| crystal | theory | remark | result |
|---|---|---|---|
| junction between PbSnO3 and PbZrO3 (substrate: Sr0.5Pb0.5Zr0.5Ti0.5O3(001)) | an ML model of a dielectric-dependent hybrid+SOC | this method failed a lab check | CBO (PbZrO3 relative to PbSnO3) 0.67 eV |
| junction between β-AlGaO3 and β-Al0.25In0.25Ga1.5O3 (substrate: β-Al0.25Ga1.75O3(001)) | an ML model of a dielectric-dependent hybrid+SOC | this method failed a lab check | CBO (β-Al0.25In0.25Ga1.5O3 relative to β-AlGaO3) -0.93 eV |
| junction between LaY0.5Al0.5O3 and LaInO3 (substrate: Sr0.5Pb0.5HfO3(001)) | an ML model of a dielectric-dependent hybrid+SOC | this method failed a lab check | CBO (LaInO3 relative to LaAl0.5Y0.5O3) -1.57 eV |
| junction between β-Al0.25In0.25Ga1.5O3 and β-Al1.25In0.5Ga0.25O3 (substrate: β-Ga2O3(010)) | an ML model of a dielectric-dependent hybrid+SOC | this method failed a lab check | CBO (β-Al1.25In0.5Ga0.25O3 relative to β-Al0.25In0.25Ga1.5O3) 0.41 eV |
| β-Ga2O3/β-Al0.5In0.5GaO3 on β-Al0.25Ga1.75O3(001) | an ML model of a dielectric-dependent hybrid+SOC | this method failed a lab check | CBO (β-Al0.5In0.5GaO3 relative to β-Ga2O3) -0.07 eV |
| junction between NaTaO3 and BaGe0.75Ti0.25O3 (substrate: GdScO3(001)) | an ML model of a dielectric-dependent hybrid+SOC | this method failed a lab check | CBO (BaTi0.25Ge0.75O3 relative to NaTaO3) -0.61 eV |
| junction between SrTi0.25Sn0.75O3 and PbTi0.75Hf0.25O3 (substrate: Y0.5Bi0.5Sc0.75Lu0.25O3(001)) | an ML model of a dielectric-dependent hybrid+SOC | this method failed a lab check | CBO (PbHf0.25Ti0.75O3 relative to SrSn0.75Ti0.25O3) -1.28 eV |
| junction between BaZrO3 and LaY0.5Al0.5O3 (substrate: SrTiO3(001)) | an ML model of a dielectric-dependent hybrid+SOC | this method failed a lab check | CBO (LaAl0.5Y0.5O3 relative to BaZrO3) 1.93 eV |
| β-Al0.25In0.25Ga1.5O3/β-Al1.5Ga0.5O3 on β-Ga2O3(010) | an ML model of a dielectric-dependent hybrid+SOC | this method failed a lab check | CBO (β-Al1.5Ga0.5O3 relative to β-Al0.25In0.25Ga1.5O3) 1.47 eV |
| junction between PbSnO3 and K0.5Ag0.5Ta0.25Nb0.75O3 (substrate: BaTiO3(001)) | an ML model of a dielectric-dependent hybrid+SOC | this method failed a lab check | CBO (K0.5Ag0.5Ta0.25Nb0.75O3 relative to PbSnO3) -0.53 eV |
| junction between Sr0.5Ba0.5HfO3 and SrTi0.75Zr0.25O3 (substrate: Ba0.5Pb0.5HfO3(001)) | an ML model of a dielectric-dependent hybrid+SOC | this method failed a lab check | CBO (SrZr0.25Ti0.75O3 relative to Ba0.5Sr0.5HfO3) -1.92 eV |
| Ba0.5Ca0.5GeO3/PbZr0.25Ge0.75O3 on Sr0.5Pb0.5Hf0.5Sn0.5O3(001) | an ML model of a dielectric-dependent hybrid+SOC | this method failed a lab check | CBO (PbZr0.25Ge0.75O3 relative to Ba0.5Ca0.5GeO3) 1.87 eV |
| junction between SrSn0.5Zr0.5O3 and PbSnO3 (substrate: PbHfO3(001)) | an ML model of a dielectric-dependent hybrid+SOC | this method failed a lab check | CBO (PbSnO3 relative to SrZr0.5Sn0.5O3) -2.50 eV |
| Ba0.5Ca0.5Sn0.5Ti0.5O3/Ba0.5Ca0.5TiO3 on La0.5Bi0.5AlO3(001) | an ML model of a dielectric-dependent hybrid+SOC | this method failed a lab check | CBO (Ba0.5Ca0.5TiO3 relative to Ba0.5Ca0.5Sn0.5Ti0.5O3) -1.18 eV |
| junction between β-Ga1.25Al0.75O3 and β-Al0.75In0.5Ga0.75O3 (substrate: β-Ga2O3(001)) | an ML model of a dielectric-dependent hybrid+SOC | this method failed a lab check | CBO (β-Al0.75In0.5Ga0.75O3 relative to β-Al0.75Ga1.25O3) -0.57 eV |
| junction between NaNb0.5Ta0.5O3 and LaLuO3 (substrate: Ba0.5Pb0.5Hf0.25Ti0.75O3(001)) | an ML model of a dielectric-dependent hybrid+SOC | this method failed a lab check | CBO (LaLuO3 relative to NaTa0.5Nb0.5O3) 3.42 eV |